Estimated by a model fitted to DFT

{"formula": "diamond-cubic Ge", "sg": "Fd-3m", "case": "C on Ge's site next to interstitial N", "xc": "ML-estimated HSE06", "binding energy (positive if they attract) (C_Ge(0) + N_i(-1) → C_Ge–N_i(-1)) [eV]": 0.96}
{"formula": "beta-silicon nitride", "case": "Te–Be defect pair (TeN–BeSi)", "xc": "ML-predicted HSE06", "binding energy (positive if they attract) (Be_Si(0) + Te_N(+2) + h⁺ → Be_Si–Te_N(+3)) [eV]": 4.64}
{"formula": "tetragonal SrTiO3", "sg": "I4/mcm", "case": "C on Ti's site next to Hf on Ti's site", "xc": "surrogate HSE06", "binding energy (positive if they attract) (Fermi level at the host's own trapped hole's level) [eV]": -0.01}
{"formula": "wurtzite GaN", "sg": "P63mc", "case": "interstitial C next to interstitial Ga", "xc": "ML-HSE06", "binding energy (positive if they attract) (C_i(-1) + Ga_i(+1) + e⁻ → C_i–Ga_i(-1)) [eV]": 2.55}
{"formula": "ceria (CeO₂)", "sg": "Fm3̄m", "case": "Sn–N defect pair (SnCe–NO)", "xc": "surrogate HSE06", "binding energy (positive if they attract) (N_O(-1) + Sn_Ce(0) → N_O–Sn_Ce(-1)) [eV]": 0.45}
{"formula": "C", "sg": "Fd-3m", "case": "interstitial C next to interstitial vanadium (V, which isn't a vacancy)", "xc": "ML-HSE06", "remark": "shallow levels aren't counted", "transition level above valence band (0/-1) [eV]": 4.28}
{"formula": "ordered Hf₀.₅Zr₀.₅O₂", "sg": "Pc", "case": "P–Li defect pair (PZr–LiZr), compositionally ordered alloy", "xc": "ML-predicted HSE06", "binding energy (positive if they attract) (Li_Zr(-1) + P_Zr(+1) → Li_Zr–P_Zr(0)) [eV]": 1.12}
{"formula": "rhombohedral perovskite lanthanum aluminate", "case": "Mn–Hf defect pair (Mnᵢ–Hf_Al)", "xc": "estimated HSE06", "binding energy (positive if they attract) (Hf_Al(+1) + Mn_i(+3) → Hf_Al–Mn_i(+4)) [eV]": -0.33}
{"formula": "A-lanthanum oxide", "case": "F–C defect pair (Fᵢ–C_O)", "xc": "ML-predicted HSE06", "binding energy (positive if they attract) (C_O(+4) + F_i(-1) → C_O–F_i(+3)) [eV]": 1.69}
{"formula": "CuAu-I ordered In₀.₅Ga₀.₅As", "sg": "P4̄m2", "case": "Li–Cr defect pair (Liᵢ–Crᵢ), compositionally ordered alloy", "xc": "surrogate HSE06", "binding energy (positive if they attract) (Cr_i(+1) + Li_i(+1) + e⁻ → Cr_i–Li_i(+1)) [eV]": -0.06}
{"formula": "disilicon dinitride oxide (Si₂N₂O)", "sg": "Cmc2₁", "case": "Zr–Be defect pair (ZrSi–BeSi)", "xc": "surrogate HSE06", "remark": "shallow levels aren't counted", "transition level above valence band (0/-1) [eV]": 1.26}
{"formula": "h-boron nitride", "case": "Cl–C defect pair (Clᵢ–C_N)", "xc": "ML-estimated HSE06", "binding energy (positive if they attract) (Fermi level at the valence band's top) [eV]": 1.19}
{"formula": "alpha-alumina", "case": "vacancy–Re defect pair (VO–ReAl)", "xc": "estimated HSE06", "binding energy (positive if they attract) (Re_Al(-2) + v_O(0) → Re_Al–v_O(-2)) [eV]": 2.57}
{"formula": "magnesium oxide (MgO)", "sg": "Fm3̄m", "case": "Mn–Co defect pair (Mnᵢ–Coᵢ)", "xc": "ML-HSE06", "binding energy (positive if they attract) (Co_i(-1) + Mn_i(0) → Co_i–Mn_i(-1)) [eV]": 0.8}
{"formula": "monoclinic hafnium oxide", "case": "Cr–C defect pair (Crᵢ–C_Hf)", "xc": "estimated HSE06", "binding energy (positive if they attract) (C_Hf(0) + Cr_i(+4) → C_Hf–Cr_i(+4)) [eV]": 2.37}
{"formula": "β-silicon carbide", "case": "Ti–Pt defect pair (TiC–PtC)", "xc": "ML-HSE06", "binding energy (positive if they attract) (between neutral defects) [eV]": 0.64}
{"formula": "cubic gallium arsenide", "case": "Si–In defect pair (SiAs–InGa)", "xc": "ML-predicted HSE06", "binding energy (positive if they attract) (Fermi level at mid-gap) [eV]": -0.04}
{"formula": "cuprite cuprous oxide", "case": "Ni–N defect pair (Niᵢ–N_O)", "xc": "ML-estimated HSE06", "remark": "shallow levels aren't counted", "transition level above valence band (+1/0) [eV]": 0.8}
{"formula": "argutite (germanium dioxide)", "case": "Sn–La defect pair (SnGe–LaGe)", "xc": "estimated HSE06", "binding energy (positive if they attract) (La_Ge(+2) + Sn_Ge(0) → La_Ge–Sn_Ge(+2)) [eV]": 0.06}
{"formula": "zircon-type ZrSiO₄", "case": "Li–B defect pair (LiSi–BSi)", "xc": "surrogate HSE06", "binding energy (positive if they attract) (B_Si(-1) + Li_Si(-1) → B_Si–Li_Si(-2)) [eV]": 0.4}
{"formula": "fcc gold", "case": "vacancy-assisted diffusion of substitutional Ge on Au sites", "xc": "ML-r2SCAN", "migration barrier [eV]": 0.29}
{"formula": "α-quartz SiO2", "sg": "P3221", "case": "P on Si's site next to interstitial Cu", "xc": "ML-estimated HSE06", "remark": "shallow levels aren't counted", "transition level above valence band (+2/0) [eV]": 3.85}
{"formula": "β-Ga2O3", "sg": "C2/m", "case": "Na on Ga's site next to interstitial O", "xc": "surrogate HSE06", "remark": "shallow levels aren't counted", "transition level above valence band (+1/0) [eV]": 1.08}
{"formula": "BeO", "sg": "P63mc", "case": "Br migration by the interstitial mechanism, wurtzite, charge +3", "xc": "ML-predicted HSE06", "migration barrier [eV]": 2.73}